Task: estimate the ML-r2SCAN result for Sr2CoAl [P21/m].
Answer: transverse speed of sound 1.83 km/s

Q: What does ML-r2SCAN give for Sn3Ti4CaO12 [P21/m, No. 11]?
A: The transverse speed of sound is 2.93 km/s.

Q: What does ML-r2SCAN give for Pd5Y4Ca [P4/mmm, No. 123]?
A: The transverse speed of sound is 2.14 km/s.

Q: What does ML-r2SCAN give for Zn7SiPt53 [P4/mmm, No. 123]?
A: The transverse speed of sound is 1.95 km/s.

Task: estimate the ML-r2SCAN result for HfLa3W8 [R3m].
Answer: transverse speed of sound 1.97 km/s

Task: estimate the ML-r2SCAN result for Y7Mg2ZrPd12 [R-3m].
Answer: transverse speed of sound 1.92 km/s

Task: estimate the ML-r2SCAN result for AlPtRhNi [F-43m, No. 216].
Answer: transverse speed of sound 2.48 km/s

Task: estimate the ML-r2SCAN result for Mg6YCa [P4/mmm, No. 123].
Answer: transverse speed of sound 2.99 km/s

Q: What does ML-r2SCAN give for HfZr5C4 [C2/m]?
A: The transverse speed of sound is 3.64 km/s.

Q: What does ML-r2SCAN give for Ga6TeS12 [R-3, No. 148]?
A: The transverse speed of sound is 2.37 km/s.

Q: What does ML-r2SCAN give for CaTa4C5 [R-3m]?
A: The transverse speed of sound is 3.99 km/s.

Q: What does ML-r²SCAN+rVV10 give for AlCdGeAs3 [I-4, No. 82]?
A: The transverse speed of sound is 2.63 km/s.

Task: estimate the ML-r2SCAN result for AlAg4F7 [F-43m, No. 216].
Answer: transverse speed of sound 1.177 km/s

Q: What does ML-r2SCAN give for Au7NiRb4K28F8 [P4/mmm, No. 123]?
A: The transverse speed of sound is 1.58 km/s.

Q: What does ML-r2SCAN give for Pd3Ni5Sc10Hf2 [P4/mmm, No. 123]?
A: The transverse speed of sound is 2.55 km/s.

Task: estimate the ML-r2SCAN result for Ti2Nb2GaCSN [Pmmn].
Answer: transverse speed of sound 4.15 km/s

Task: estimate the ML-r2SCAN result for Pd4Ag3Ga3Ca2 [P3m1, No. 156].
Answer: transverse speed of sound 1.93 km/s

Task: estimate the ML-r²SCAN+rVV10 result for GaZnAgTe3 [Cm, No. 8].
Answer: transverse speed of sound 1.82 km/s

Task: estimate the ML-r²SCAN+rVV10 result for Nb3Li2O5Cl7 [C2/c, No. 15].
Answer: transverse speed of sound 2.33 km/s

Task: estimate the ML-r²SCAN+rVV10 result for KNaCuAuS2 [P21/c].
Answer: transverse speed of sound 1.58 km/s

Q: What does ML-r²SCAN+U give for V5CdO7 [P21/m, No. 11]?
A: The transverse speed of sound is 3.42 km/s.

Task: estimate the ML-r2SCAN result for RhNi5Pt6 [P1, No. 1].
Answer: transverse speed of sound 2.40 km/s

Q: What does ML-r2SCAN give for Sr3IrRuO7 [I4mm]?
A: The transverse speed of sound is 3.31 km/s.

Q: What does ML-r2SCAN give for Cu2Mo [Immm, No. 71]?
A: The transverse speed of sound is 2.95 km/s.